Machine-learning estimates, not calculations

1. tetragonal Mn3Ga (001)/orthorhombic Y4C5 (100) junction: ML-predicted r2SCAN+rVV10 W_sep 1.87 J m⁻²
2. α-Tl (10-11)/tetragonal Nb4N5 (100) junction: ML-predicted r2SCAN+rVV10 W_sep 1.12 J m⁻²